Estimated by a model fitted to DFT

compound, functional, work of separation [J/m²]
ε-Cu15Si4(100)/tetragonal Nb4N5(001) stack, ML-r2SCAN+rVV10, 1.98